Estimates from a network trained on simulations for possibly hypothetical materials.

TcO (#221) was studied in ML-r2SCAN, where its formation energy equals -1.02 eV atom⁻¹.
FeNiRh2 (#119) was studied in ML-r2SCAN, where its Drude plasma frequency equals 4.47 eV.
ZnGeF4 (#15) was studied in ML-r2SCAN, where its me* equals 0.84 mₑ.
non-crystalline niobium bismuth oxide (Nb0.53Bi0.47O2.03) was studied in ML-r2SCAN+rVV10 (remark: a learned potential made the glass), where its density equals 6.44 g/cc.
a film of cubic ZnS(100) on tetragonal AlInP2(001) [zincblende (100)] was studied in ML-r2SCAN+rVV10 (remark: this method failed a lab check), where its work of separation equals 1.70 J/m2.
Within ML-r2SCAN+rVV10, a film of hexagonal MoC(11-20) on trigonal HfSe2(0001), fit 2 (remark: this method failed a lab check) is found to have a work of separation of 0.97 J/m2.
Within ML-r2SCAN, Sc3ThZrCeTi4 (#8) is found to have a bulk modulus of 66 GPa.
Within ML-r2SCAN+U, Mn3Zn4Co3O16 (#2) (remark: without LO-TO splitting) is found to have a highest phonon wavenumber at q = 0 (without LO–TO splitting) of 752 1/cm.